Machine-learning estimates for possibly hypothetical materials.

[ML-r²SCAN+rVV10] P21/m Pt6Si5(001) on P-4m2 InGaP2(112) [zincblende (110)] (remark: this method failed a lab check): separation work = 1.8 J/m^2
[ML-DFT-r2SCAN] Y7Pt3 (space group P63mc), (10-11) surface: E_surf = 1.1 J/m^2
[ML-r²SCAN+rVV10 with HSE06 band edges] monolayer WSSe (Se side down) on NiSi2(111) (remark: this method failed a lab check): Ec − EF at the interface = 1.1 eV
[ML-DFT-r2SCAN] Ir2ZrAl (space group P63/mmc): bulk modulus B = 214 GPa
[ML-DFT-HSE06] copper(II) niobate (space group Cmcm): electronic part of the relative permittivity (εel) = 4.8
[ML-HSE06 + SOC] junction between Ga₀.₅₆₂₅In₀.₄₃₇₅As and In₀.₃₇₅Al₀.₆₂₅As₀.₅₆₂₅P₀.₄₃₇₅, coherently strained to (001)-oriented GaSb (remark: this method failed a lab check): CBO (In₀.₃₇₅Al₀.₆₂₅As₀.₅₆₂₅P₀.₄₃₇₅ − In₀.₄₃₇₅Ga₀.₅₆₂₅As) = 0.8 eV
[ML-DFT-r2SCAN] molybdenum rhodium phosphide MoRhP₈ (space group P3̄1c), Mo–Rh antisite pair, charge: 0: site-exchange energy for two neighboring atoms = 2.9 eV
[ML-r²SCAN+D3] Se₀.₄₇Ge₀.₄₅Sb₀.₀₈ glass (remark: a learned potential made the glass): formation energy per atom = -0.1 eV per atom
[ML-r²SCAN+rVV10 with HSE06 band edges] Pm3̄m NdCd(100) on a F4̄3m CuI(110) substrate (remark: this method failed a lab check; 4f levels left out): Ec − EF at the interface = 1.1 eV
[ML-DFT-r2SCAN] intermetallic Sc₅In₁₃ (space group P4mm): plasma frequency = 4.1 eV
[ML-HSE06 + SOC] junction between In₀.₁₂₅Al₀.₈₇₅As₀.₈₁₂₅P₀.₁₈₇₅ and AlP₀.₁₂₅As₀.₈₇₅, coherently strained to (001)-oriented GaAs₀.₈₇₅P₀.₁₂₅ (remark: this method failed a lab check): CBO (AlAs₀.₈₇₅P₀.₁₂₅ − In₀.₁₂₅Al₀.₈₇₅As₀.₈₁₂₅P₀.₁₈₇₅) = 0.0 eV
[ML-TASK] potassium manganese fluoride K₂MnF₈ (space group Pnma): estimated energy gap = 1.3 eV
[ML-DFT-r2SCAN] Si₀.₆₉Sc₀.₂Y₀.₁₁Ox glass (remark: a learned potential made the glass): formation energy per atom = -3.1 eV per atom
[ML-r²SCAN+rVV10 with HSE06 band edges] R3̄c PrAlO₃(0001)/P2/c ScTaO₄(110) heterointerface (remark: 4f levels left out): VBO (PrAlO₃ − ScTaO₄) = 0.0 eV
[ML-DFT-r2SCAN] P₀.₃₈Si₀.₃₆Sn₀.₂₆Ox glass (remark: a learned potential made the glass): static dielectric constant = 6.1
[ML-r²SCAN+rVV10] S₀.₅Ge₀.₂₉Si₀.₂₁ glass (remark: a learned potential made the glass): formation energy per atom = -0.3 eV per atom
[ML-r²SCAN+rVV10 with HSE06 band edges] P42/mnm TaO2(100) on I4/mmm CaO2(001) (remark: this method failed a lab check): Ec − EF at the interface = 3.9 eV
[ML-r²SCAN+rVV10 with HSE06 band edges] Cmcm CsCuO(100) on Aea2 Si2CN4(100): VBO (CsCuO − Si₂CN₄) = 2.3 eV
[ML-DFT-r2SCAN] tin niobate(001) surface (space group Pmm2): E_surf = 0.5 J/m^2
[ML-DFT-r2SCAN] intermetallic LaYAu₂ (space group P4/mmm), La–Au antisite pair, charge: 0: site-exchange energy for two neighboring atoms = 2.2 eV
[ML-DFT-HSE06] Ge₀.₄₉S₀.₄₆Sb₀.₀₅ glass (remark: a learned potential made the glass): estimated bandgap energy with band tails omitted = 1.9 eV
[ML-DFT-r2SCAN] Ga₂IrRhSeS₄ (space group P2₁3), T = 300 K: isotopically pure lattice thermal conductivity = 13 W/(m K)
[ML-r²SCAN+rVV10] Te₀.₅₁Ti₀.₂₈Pb₀.₂₁Ox glass (remark: a learned potential made the glass): formation energy per atom = -1.8 eV per atom
[ML-DFT-HSE06] NaAmP₂S₆ (space group P1̄): electronic part of the relative permittivity (εel) = 5.0